non-crystalline Zn-Si-Sn-In-O (cation ratio Zn:Si:Sn:In = 60:17:14:9) was studied in ML-r²SCAN+rVV10 (remark: a learned potential made the glass), where its formation energy per atom equals -1.92 eV per atom.
BRu3O6 (P-1, No. 2) was studied in ML-HSE, where its predicted band-gap energy equals 0.61 eV.
Within ML-HSE06+SOC, the In0.9375Al0.0625As/GaSb heterojunction on ZnS0.125Te0.875(110) (remark: this method failed a lab check) is found to have a band offset CBM(GaSb) − CBM(In0.9375Al0.0625As) of 0.89 eV.
CsOsTaO6 (P4_122, No. 91) was studied in ML-r²SCAN, from the Fermi surface, where its mean plasma energy ħω_p equals 0.99 eV.
Within ML-HSE, a substitutional phosphorus impurity at the selenium site (P_Se) in GaSe (R3m, No. 160) (remark: further charges may be stable) is found to have a transition level ε(0/1-) measured from the VBM of 0.08 eV.
Within ML-r²SCAN with HSE06's shift, amorphous Si54La46 oxide (remark: a learned potential made the glass; this method failed a lab check) is found to have a predicted optical gap E_opt from Tauc extrapolation of 6.34 eV.
Rb vacancy in Rb2CaGeS4 (Pmn21) was studied in ML-HSE (remark: further charges may be stable), where its transition level ε(0/1-) measured from the VBM equals 0.69 eV.
Within ML-r²SCANh, Cu8Al7CrSe8S8 (C2, No. 5) is found to have an E_form of -0.87 eV per atom.
Within ML-HSE, CsNbBr6 (R-3m) is found to have a predicted band-gap energy of 2.12 eV.
Within ML-r²SCAN, the AlGaAs2 (001)/NiGa interface is found to have a γ_int of 1.01 J/m^2.
non-crystalline silver-tantalum-tellurium (53 at.% Ag, 20 at.% Ta and 27 at.% Te) was studied in ML-r²SCAN+rVV10 (remark: a learned potential made the glass), where its material density equals 9.59 g/cm^3.
the β-AlGaO3/β-In0.25Ga1.75O3 heterojunction on β-Al1.5Ga0.5O3(010) was studied in an ML model of a dielectric-dependent hybrid+SOC (remark: this method failed a lab check), where its band offset CBM(β-In0.25Ga1.75O3) − CBM(β-AlGaO3) equals -1.49 eV.
Within an ML model of the study of a defect (r²SCAN, against HSE06's band edges, with one trapped carrier's self-interaction removed), a substitutional aluminum impurity at the germanium site (Al_Ge) in MgSm3GeN5 (Cmc2_1, No. 36) (remark: further charges may be stable) is found to have a formation energy of the defect with the Fermi level at mid-gap, under growth conditions that favour it of 0.53 eV.
Mg2RhSc3 (P63/mmc) was studied in ML-r²SCAN, where its compression modulus equals 65 GPa.
Within an ML model of a learned potential, non-crystalline Al/Sc-doped SiO2 (18 cation % Al and 5 cation % Sc) is found to have a mass density ρ_m of 2.30 g/cm^3.
The (0001) surface of AlGa3Cs5 (P3m1) was studied in ML-r²SCAN+rVV10, where its E_surf equals 0.13 J/m^2.
Within ML-r²SCAN with HSE06's shift, non-crystalline Si34.2Y2.7Al1.9O32.4N28.7 (remark: a learned potential made the glass; this method failed a lab check) is found to have a predicted optical gap E_opt from Tauc extrapolation of 4.93 eV.
A neutral vacancy on the nitrogen sublattice (V_N) in Y8Hf4BBr2N9 (P6_3/mmc, No. 194) (N-rich) was studied in ML-r²SCAN, where its ΔE_f equals 3.99 eV.
Within ML-r²SCAN+rVV10, C10H12N6O4S2 (P-1, No. 2) is found to have an effective hole mass of 7.4 m_e.
A neutral vacancy on the silicon sublattice (V_Si) in NbWSi4 (C2/m, No. 12) (Si-rich) was studied in ML-r²SCAN, where its ΔE_f equals 2.19 eV.
Within ML-r²SCAN, HfGe2In(111) (Pmmm, No. 47) is found to have a WF of 4.21 eV.
Within ML-r²SCAN, Si as a dilute alloying solute in Zr (P6_3/mmc, No. 194) is found to have a solution energy relative to the elemental solute of -0.98 eV.
the Si (001)/Cu3Se2 interface was studied in ML-r²SCAN with HSE06 band edges (remark: this method failed a lab check), where its electron Schottky barrier equals 0.46 eV.
non-crystalline (Hf0.72Ti0.14Si0.14)O2 was studied in ML-r²SCAN (remark: a learned potential made the glass), where its low-frequency dielectric constant equals 17.0.
The (001) surface of ThMn2Ge2 (I4/mmm) was studied in ML-RPBE, where its energy of hydrogen adsorption with the revised Perdew–Burke–Ernzerhof (RPBE) functional equals -0.36 eV.
Th2Fe2Cl(10-11) (P6_3/mmc, No. 194) was studied in ML-GGA-PBEsol, where its WF equals 3.29 eV.
Within ML-r²SCAN+rVV10 with HSE06 band edges, an Au (111) coating on Sb2O3 (100) is found to have an electron Schottky barrier of 1.55 eV.
Phosphorus on the sulfur site (P_S) in P2S3 (P2_1/c, No. 14) was studied in ML-HSE (remark: further charges may be stable), where its transition level ε(0/1-) measured from the VBM equals 1.67 eV.
Ba4Nb2O9 (P-62m, No. 189) was studied in ML-HSE, where its predicted band-gap energy equals 4.88 eV.
Within ML-r²SCAN+rVV10 with HSE06 band edges, the fluorine interstitial (F_i) in C16H14IN5 (P2_1, No. 4) (in the growth that favours it most) (remark: further charges may be stable) is found to have a formation energy with the Fermi level at midgap of 1.37 eV.
Within ML-r²SCAN, Nb3Mn8Al (P3m1, No. 156) is found to have an E_form of -0.05 eV per atom.
Within ML-r²SCAN+U, HgZn7(O2)8 (R-3, No. 148) is found to have a rigidity modulus of 59 GPa.